Properties predicted by machine learning for possibly hypothetical materials (not first-principles results)

Crystal & Symmetry & Theory & Shear modulus [GPa] \\
\hline
BaGa3IrPd & P1 & ML-r²SCAN+rVV10 & 33 \\